Calculated results with some random noise added

monoclinic HfO2 (space group P21/c), Si on Hf's site next to Si on Hf's site by approximate HSE06 → E_b (Fermi level at the host's own trapped hole's level, energy released on pairing) 0.22 eV